# A fitted model's guesses for materials that may not exist

Mo3Al on amorphous HfSiO4
functional: ML-DFT-r2SCAN
remark: a learned potential made the glass
unrelaxed work of separation: 1.37 J/m²

a-HfSiO4–IrW interface
functional: ML-DFT-r2SCAN
remark: a learned potential made the glass
unrelaxed work of separation: 1.55 J/m²

crystalline NiV on amorphous HfO2 with 2 O/nm² between them
functional: ML-DFT-r2SCAN
remark: a learned potential made the glass
unrelaxed work of separation: 3.33 J/m²

a-ZrO2–GaPb interface, with 7 O/nm² at the interface
functional: ML-DFT-r2SCAN
remark: a learned potential made the glass
unrelaxed work of separation: 2.88 J/m²

a-SiO2–crystalline AuTa interface
functional: ML-DFT-r2SCAN
remark: a learned potential made the glass
unrelaxed work of separation: 1.48 J/m²

V3Zn on amorphous HfO2 with 2 O/nm² between them
functional: ML-DFT-r2SCAN
remark: a learned potential made the glass
unrelaxed work of separation: 3.02 J/m²

a-Al2O3–Hf3Ni interface, with 2 O/nm² at the interface
functional: ML-DFT-r2SCAN
remark: a learned potential made the glass
unrelaxed work of separation: 3.43 J/m²

Sr3Mg on amorphous Al2O3
functional: ML-DFT-r2SCAN
remark: a learned potential made the glass
unrelaxed work of separation: 2.50 J/m²

a-HfSiO4–crystalline Mo3Ru interface, with 7 O/nm² at the interface
functional: ML-DFT-r2SCAN
remark: a learned potential made the glass
unrelaxed work of separation: 1.40 J/m²

Al3Pt on amorphous Al2O3
functional: ML-DFT-r2SCAN
remark: a learned potential made the glass
unrelaxed work of separation: 1.81 J/m²

a-Al2O3–crystalline Ru3Al interface
functional: ML-DFT-r2SCAN
remark: a learned potential made the glass
unrelaxed work of separation: 1.62 J/m²

a-Al2O3–crystalline IrNb interface
functional: ML-DFT-r2SCAN
remark: a learned potential made the glass
unrelaxed work of separation: 3.34 J/m²